According to ML-HSE06, H on K's site in KNaTe [Pnma] (remark: further charges may be stable) has a donor ionization energy (0/+1) of 1.9 eV. At the ML-HSE06 level, a F-for-Te substitution in MoTe2 (molybdenum ditelluride) [P63/mmc] (remark: further charges may be stable) shows a donor ionization energy (0/+1) of 0.6 eV. At the ML-r²SCAN+rVV10 with HSE06 band edges level, a La-for-Hg substitution in AgAlHg2Te4 [I-42m] (remark: further charges may be stable) shows a donor ionization energy (0/+1) of 0.0 eV. At the ML-r²SCAN with HSE06 band edges level, a Se-for-Sb substitution in YPtSb (yttrium platinum antimonide) [F-43m] (remark: further charges may be stable) shows a donor ionization energy (0/+1) of 0.0 eV. According to ML-HSE06, S on O's site in Li2Pt(IO3)6 [P3] (remark: further charges may be stable) has a donor ionization energy (0/+1) of 1.6 eV. According to ML-HSE06, a P vacancy defect in CrMgO7P2 [C2] (remark: further charges may be stable) has a donor ionization energy (0/+1) of 3.8 eV. According to ML-HSE06, an O interstitial in As3Ca4LaO10 [Cm] (remark: further charges may be stable) has a donor ionization energy (0/+1) of 3.9 eV. According to ML-r²SCAN+rVV10 with HSE06 band edges, an As vacancy defect in As4CaIn2Si [I-42m] (remark: further charges may be stable) has a donor ionization energy (0/+1) of 0.3 eV. According to ML-HSE06, an O-for-N substitution in Mg2N4SiSn [Pmn21] (remark: further charges may be stable) has a donor ionization energy (0/+1) of 0.1 eV. At the ML-HSE06 level, an O interstitial in ZnTiO3 (zinc metatitanate) [R-3] (remark: further charges may be stable) shows a donor ionization energy (0/+1) of 3.7 eV. At the ML-HSE06 level, a Mg-for-Cu substitution in CdCu2Se2SiTe2 [Fmm2] (remark: further charges may be stable) shows a donor ionization energy (0/+1) of 0.0 eV.